Surrogate-model predictions

[ML-predicted r²SCAN+rVV10] Pb(111)/TaSi2(10−11) (C40 structure) (remark: this method has passed no lab check, and failed one on pairs that react): work of separation = 1.48 J/m²